Surrogate-model predictions

surrogate r²SCAN+rVV10 run on B27-TiB(210)/tetragonal TaO2(110) interface finished: ideal work of separation = 2.34 J m⁻²
surrogate r²SCAN+rVV10 run on Fdd2 Y3Ge5(001) on Pm-3m HfRu(110) finished: ideal work of separation = 2.91 J m⁻²
surrogate r²SCAN+rVV10 run on P63/mmc Ho(10-10) on Pm-3m ZrRu(110) finished: ideal work of separation = 3.27 J m⁻²
surrogate r²SCAN+rVV10 run on Fm-3m LaS(100) on Fddd InOF(101) (remark: this method failed a lab check: work of separation) finished: ideal work of separation = 2.42 J m⁻²
surrogate r²SCAN+rVV10 run on tetragonal Ta2B(101)/tetragonal Y2BiO2(101) interface finished: ideal work of separation = 2.24 J m⁻²
surrogate r²SCAN+rVV10 run on P-4m2 AlInAs2(001) [zincblende (100)] on Fm-3m MgO(100) finished: ideal work of separation = 0.65 J m⁻²
surrogate r²SCAN+rVV10 run on CsCl-type PrHg(111)/cubic K2Se(111) interface (remark: this method failed a lab check: work of separation) finished: ideal work of separation = 0.84 J m⁻²
surrogate r²SCAN+rVV10 run on rhombohedral BaSnF6(01-12)/rhombohedral Ga2O3(10-11) interface finished: ideal work of separation = 1.08 J m⁻²
surrogate r²SCAN+rVV10 run on monoclinic Pd7Se2(100)/hexagonal AlB2(0001) interface finished: ideal work of separation = 3.95 J m⁻²
surrogate r²SCAN+rVV10 run on P4/mmm TiAl(110) on Pm-3m ZrRh3(111) finished: ideal work of separation = 4.37 J m⁻²
surrogate r²SCAN+rVV10 run on fcc Pd(110)/tetragonal WSi2(001) interface finished: ideal work of separation = 4.7 J m⁻²
surrogate r²SCAN+rVV10 run on tetragonal Sn(100)/hexagonal Ba4Ta2O9(10-10) interface (remark: this method failed a lab check: work of separation) finished: ideal work of separation = 0.49 J m⁻²
surrogate r²SCAN+rVV10 run on tetragonal Co2B(110)/MAX-phase Ti2AlN(0001) interface finished: ideal work of separation = 5.57 J m⁻²
surrogate r²SCAN+rVV10 run on CrB-type NiB(111)/hexagonal AuSn(0001) interface finished: ideal work of separation = 2.11 J m⁻²
surrogate r²SCAN+rVV10 run on cubic LaSe(100)/cubic Ba3SnO(100) interface finished: ideal work of separation = 0.96 J m⁻²
surrogate r²SCAN+rVV10 run on cubic NbRuSb(110)/orthorhombic CaTiO3(100) interface finished: ideal work of separation = 1.55 J m⁻²
surrogate r²SCAN+rVV10 run on fcc Al(110)/tetragonal CuGaTe2(110) interface (remark: this method failed a lab check: work of separation) finished: ideal work of separation = 0.81 J m⁻²
surrogate r²SCAN+rVV10 run on bcc Ta(110)/cubic NaCl(110) interface (remark: this method failed a lab check: work of separation) finished: ideal work of separation = 0.58 J m⁻²
surrogate r²SCAN+rVV10 run on CsCl-type TmTl(111)/orthorhombic Ag3Sn(100) interface finished: ideal work of separation = 1.81 J m⁻²
surrogate r²SCAN+rVV10 run on tetragonal HfH2(112)/monoclinic Ta2O5(100) interface (remark: this method failed a lab check: work of separation) finished: ideal work of separation = 1.95 J m⁻²
surrogate r²SCAN+rVV10 run on Ce(001)/B-terminated aluminium diboride-structured MgB2(0001) interface (remark: this method has passed no lab check, and failed one on pairs that react) finished: ideal work of separation = 5.12 J m⁻²
surrogate r²SCAN+rVV10 run on trigonal Ta2C(0001)/InSe(0001) [P63/mmc] interface (remark: this method failed a lab check: work of separation) finished: ideal work of separation = 1.97 J m⁻²
surrogate r²SCAN+rVV10 run on Cmcm Hf3AlN(001) on P4/nmm BaHCl(001) (remark: this method failed a lab check: work of separation) finished: ideal work of separation = 0.61 J m⁻²
surrogate r²SCAN+rVV10 run on orthorhombic Ag3Sn(001)/tetragonal TaP(101) interface finished: ideal work of separation = 2 J m⁻²
surrogate r²SCAN+rVV10 run on cubic ScPt(110)/β-Ta2N(0001) interface finished: ideal work of separation = 3.72 J m⁻²
surrogate r²SCAN+rVV10 run on hexagonal Cd(10-10)/cubic Ir(110) interface finished: ideal work of separation = 3.45 J m⁻²
surrogate r²SCAN+rVV10 run on fcc Pd(111)/orthorhombic YSi(001) interface finished: ideal work of separation = 3.72 J m⁻²
surrogate r²SCAN+rVV10 run on cubic DyH2(110)/hexagonal YB2(10-10) interface finished: ideal work of separation = 2.86 J m⁻²
surrogate r²SCAN+rVV10 run on tetragonal CuAu(110)/orthorhombic SrSn(001) interface finished: ideal work of separation = 1.8 J m⁻²
surrogate r²SCAN+rVV10 run on δ-Ni2Si(101)/β-NaN3(01-12) interface (remark: this method failed a lab check: work of separation) finished: ideal work of separation = 0.62 J m⁻²
surrogate r²SCAN+rVV10 run on tetragonal PdHg(101)/rhombohedral Y2C(0001) interface finished: ideal work of separation = 2.75 J m⁻²
surrogate r²SCAN+rVV10 run on pyrite-type PdSb2(100)/cubic TiN(100) interface finished: ideal work of separation = 1.01 J m⁻²